Q: What does ML-r2SCAN+rVV10 with HSE06 band edges give for rhombohedral NaInSe2(10-11) deposited on orthorhombic TaVO5(100)?
A: The valence-band offset (NaInSe2 minus TaVO5) is 2.81 eV.

Q: What does ML-r2SCAN+rVV10 with HSE06 band edges give for monoclinic Ag2ZnSiO4(010) deposited on rhombohedral RbLaO2(0001)?
A: The valence-band offset (Ag2ZnSiO4 minus RbLaO2) is -1.41 eV.

Q: What does ML-r2SCAN+rVV10 with HSE06 band edges give for cubic CsH(100) deposited on monoclinic BiVO4(010)?
A: The valence-band offset (CsH minus BiVO4) is 2.32 eV.

Task: estimate the ML-r2SCAN+rVV10 with HSE06 band edges result for tetragonal BaSe3(001) deposited on tetragonal SrMoO4(001).
Answer: valence-band offset (BaSe3 minus SrMoO4) 2.20 eV

Task: estimate the ML-r2SCAN+rVV10 with HSE06 band edges result for cubic InAs(110) deposited on rhombohedral Ga2O3(01-12).
Answer: valence-band offset (InAs minus Ga2O3) 3.05 eV

Q: What does ML-r2SCAN+rVV10 with HSE06 band edges give for tetragonal ZrO2(100) deposited on tetragonal PbBrF(001)?
A: The valence-band offset (ZrO2 minus PbBrF) is 0.84 eV.

Task: estimate the ML-r2SCAN+rVV10 with HSE06 band edges result for F-43m GaSb(110) on Fm-3m HoN(100) (remark: 4f levels left out).
Answer: valence-band offset (GaSb minus HoN) 0.72 eV

Task: estimate the ML-r2SCAN+rVV10 with HSE06 band edges result for Fm-3m CaSe(100) on Fm-3m HfO2(111).
Answer: valence-band offset (CaSe minus HfO2) 2.56 eV

Q: What does ML-r2SCAN+rVV10 with HSE06 band edges give for Pnma Sn2S3(001) on 4H SiC(10-10), fit 3?
A: The valence-band offset (Sn2S3 minus SiC) is 1.14 eV.

Q: What does ML-r2SCAN+rVV10 with HSE06 band edges give for tetragonal AgAlTe2(110) deposited on cubic InP(100), coincidence cell 2?
A: The valence-band offset (AgAlTe2 minus InP) is 0.22 eV.

Task: estimate the ML-r2SCAN+rVV10 with HSE06 band edges result for rhombohedral Al2O3(11-23) deposited on tetragonal Bi2O2Se(103), coincidence cell 2.
Answer: valence-band offset (Al2O3 minus Bi2O2Se) -1.99 eV

Q: What does ML-r2SCAN+rVV10 with HSE06 band edges give for monoclinic ZnWO4(010) deposited on cubic ZnS(110)?
A: The valence-band offset (ZnWO4 minus ZnS) is -1.83 eV.

Q: What does ML-r2SCAN+rVV10 with HSE06 band edges give for rhombohedral Sb2Te3(0001) deposited on tetragonal Bi2O2Se(112)?
A: The valence-band offset (Sb2Te3 minus Bi2O2Se) is 0.46 eV.

Q: What does ML-r2SCAN+rVV10 with HSE06 band edges give for cubic Cu3NbSe4(110) deposited on hexagonal Ba4Ta2O9(10-10)?
A: The valence-band offset (Cu3NbSe4 minus Ba4Ta2O9) is 1.21 eV.

Task: estimate the ML-r2SCAN+rVV10 with HSE06 band edges result for cubic Rb2O(111) deposited on cubic BaO(100).
Answer: valence-band offset (Rb2O minus BaO) 0.82 eV

Q: What does ML-r2SCAN+rVV10 with HSE06 band edges give for cubic CdF2(111) deposited on tetragonal PbClF(001)?
A: The valence-band offset (CdF2 minus PbClF) is -1.65 eV.

Task: estimate the ML-r2SCAN+rVV10 with HSE06 band edges result for cubic Gd2Ti2O7(110) deposited on trigonal SnSe2(0001) (remark: 4f levels left out).
Answer: valence-band offset (Gd2Ti2O7 minus SnSe2) -0.54 eV

Q: What does ML-r2SCAN+rVV10 with HSE06 band edges give for monoclinic XeF4(100) deposited on HfO2(001) [Pbca]?
A: The valence-band offset (XeF4 minus HfO2) is -0.69 eV.

Task: estimate the ML-r2SCAN+rVV10 with HSE06 band edges result for orthorhombic SrSi6N8(010) deposited on rhombohedral BiFeO3(11-20).
Answer: valence-band offset (SrSi6N8 minus BiFeO3) 0.76 eV

Q: What does ML-r2SCAN+rVV10 with HSE06 band edges give for I-42d CuAlTe2(001) on Fd-3m Ge(100)?
A: The valence-band offset (CuAlTe2 minus Ge) is -0.61 eV.

Task: estimate the ML-r2SCAN+rVV10 with HSE06 band edges result for I4/mmm Th2N2Te(103) on P21/c As2Se3(010).
Answer: valence-band offset (Th2N2Te minus As2Se3) 0.83 eV

Task: estimate the ML-r2SCAN+rVV10 with HSE06 band edges result for Pnma LaYO3(110) on F-43m ZnSe(110).
Answer: valence-band offset (LaYO3 minus ZnSe) -1.45 eV

Task: estimate the ML-r2SCAN+rVV10 with HSE06 band edges result for rhombohedral LiRhO2(10-14) deposited on OsS2(100) [Pa-3].
Answer: valence-band offset (LiRhO2 minus OsS2) 0.00 eV

Task: estimate the ML-r2SCAN+rVV10 with HSE06 band edges result for rhombohedral Ba3V2O8(01-12) deposited on rhombohedral MgTiO3(01-12).
Answer: valence-band offset (Ba3V2O8 minus MgTiO3) -0.18 eV